Calculated results with some random noise added

compound  symmetry  case  functional  remark  trap level Et − Ev (6+/4+) [eV]
monoclinic hafnium(IV) oxide  No. 14  Mg_{Hf}–S_{O} complex  approximate HSE06  Mg_Hf–S_O(+6) may not be converged; Mg_Hf–S_O(+4) may not be converged  -0.05